Estimated by a model fitted to DFT

Calculations on Nb(100) grown on CuAlS2(110) with ML-predicted r2SCAN+rVV10 (remark: this method failed a lab check: work of separation) yield an ideal work of separation of 2.51 J/m2.
Calculations on the TiSi(001)–Ta(110) interface with ML-predicted r2SCAN+rVV10 (remark: this method has passed no lab check, and failed one on pairs that react) yield an ideal work of separation of 3.9 J/m2.
With ML-predicted r2SCAN+rVV10, we obtain for I4/mmm WSi2(110) on P6/mmm YB2(10-10) an ideal work of separation of 4.59 J/m2.
Calculations on the LaInO3(001)–La(001) interface with ML-predicted r2SCAN+rVV10 (remark: this method failed a lab check: a work of adhesion's change between two substrates) yield an ideal work of separation of 3.07 J/m2.
With ML-predicted r2SCAN+rVV10, we obtain for Sr(10-11) grown on Cu3Ge(001) an ideal work of separation of 1.96 J/m2.
Calculations on the ZnO(11−20)–CoAl(110) interface with ML-predicted r2SCAN+rVV10 (remark: this method failed a lab check: a work of adhesion's change between two substrates) yield an ideal work of separation of 1.64 J/m2.
Calculations on I4/mmm TiAl3(001) on P63/mmc Pr(0001) with ML-predicted r2SCAN+rVV10 yield an ideal work of separation of 2.57 J/m2.
Calculations on Fm-3m ZrB12(100) on Pna21 MgSiN2(010) with ML-predicted r2SCAN+rVV10 (remark: this method failed a lab check: work of separation) yield an ideal work of separation of 3.42 J/m2.
Calculations on hexagonal Co(10-10) grown on LaRu2(111) with ML-predicted r2SCAN+rVV10 yield an ideal work of separation of 2.99 J/m2.
Calculations on the zinc blende-type BN(110)–Au(001) interface with ML-predicted r2SCAN+rVV10 (remark: this method failed its lab check) yield an ideal work of separation of 0.8 J/m2.
With ML-predicted r2SCAN+rVV10, we obtain for AlInP2(100) [zincblende (110)] grown on CaHBr(001) an ideal work of separation of 0.25 J/m2.
With ML-predicted r2SCAN+rVV10, we obtain for CoGa(111) grown on CaF2(111) (remark: this method failed a lab check: work of separation) an ideal work of separation of 0.99 J/m2.